Learned estimates of DFT results for possibly hypothetical materials (not simulated directly).

With ML-r2SCAN+U, we obtain for the CoCeF6(0001) surface (No. 148) an occupied surface-state level above the bulk VBM of 0.277 eV.
With ML-r2SCAN meta-GGA, we obtain for a (010) slab of Sr3V2O8 (strontium orthovanadate) (No. 2) an occupied surface-state level above the bulk VBM of 0.253 eV.
With ML-r2SCAN meta-GGA, we obtain for the Ba2MoN3(100) surface (No. 2) an occupied surface-state level above the bulk VBM of 0.162 eV.
Calculations on the Si3O3N2(010) surface (No. 8) with ML-r2SCAN meta-GGA yield an occupied surface-state level above the bulk VBM of 0.61 eV.
With ML-r2SCAN+U, we obtain for the (01-18) surface of CdNi4Pt6O17 (R-3m) an occupied surface-state level above the bulk VBM of 0.460 eV.
Calculations on the Gd4Zr3O12(1-20) surface (No. 2) with ML-r2SCAN meta-GGA yield an occupied surface-state level above the bulk VBM of 0.360 eV.
Calculations on the (101) surface of CaHf(AsO4)2 (C2/m) with ML-r2SCAN meta-GGA yield an occupied surface-state level above the bulk VBM of 0.356 eV.
With ML-r2SCAN+U, we obtain for the BaMnF5(10-2) surface (No. 15) an occupied surface-state level above the bulk VBM of 0.246 eV.
With ML-r2SCAN meta-GGA, we obtain for the K2(OH)Br(012) surface (No. 11) an occupied surface-state level above the bulk VBM of 0.187 eV.
With ML-r2SCAN+U+rVV10, we obtain for the MnSb2Cl12(011) surface (No. 2) an occupied surface-state level above the bulk VBM of 0.189 eV.
With ML-r2SCAN meta-GGA, we obtain for the (112) surface of HfGeO4 (I41/a) an occupied surface-state level above the bulk VBM of 0.85 eV.
Calculations on the (12-1) surface of NaGeNbO5 (P21/c) with ML-r2SCAN meta-GGA yield an occupied surface-state level above the bulk VBM of 1.03 eV.
Calculations on the BiBS3(101) surface (No. 11) with ML-r2SCAN+rVV10 yield an occupied surface-state level above the bulk VBM of 0.241 eV.
With ML-r2SCAN+rVV10, we obtain for the YTe2(110) surface (No. 205) an occupied surface-state level above the bulk VBM of 0.235 eV.
Calculations on the Ta4Nb2Ni3O18(120) surface (No. 40) with ML-r2SCAN+U yield an occupied surface-state level above the bulk VBM of 0.352 eV.
With ML-r2SCAN meta-GGA, we obtain for the CdBaF4(110) surface (No. 36) an occupied surface-state level above the bulk VBM of 0.201 eV.
With ML-r2SCAN meta-GGA, we obtain for the Na5Zr2F13(001) surface (No. 12) an occupied surface-state level above the bulk VBM of 0.250 eV.
With ML-r2SCAN meta-GGA, we obtain for a (023) slab of SrGa2Se4 (strontium selenogallate) (No. 66) an occupied surface-state level above the bulk VBM of 0.314 eV.
Calculations on the KYO2(0001) surface (No. 166) with ML-r2SCAN meta-GGA yield an occupied surface-state level above the bulk VBM of 0.192 eV.
With ML-r2SCAN meta-GGA, we obtain for the (201) surface of La5Se2NS4 (C2/m) an occupied surface-state level above the bulk VBM of 0.260 eV.
With ML-r2SCAN meta-GGA, we obtain for the Sn5ZnO6(110) surface (No. 36) an occupied surface-state level above the bulk VBM of 0.177 eV.
With ML-r2SCAN+rVV10, we obtain for the (1-11) surface of In16Se21S3 (P-1) an occupied surface-state level above the bulk VBM of 0.238 eV.
Calculations on the Mg4La6O12Po(100) surface (No. 217) with ML-r2SCAN meta-GGA yield an occupied surface-state level above the bulk VBM of 0.400 eV.
Calculations on the Cd8S7Se(110) surface (No. 216) with ML-r2SCAN+rVV10 yield an occupied surface-state level above the bulk VBM of 0.231 eV.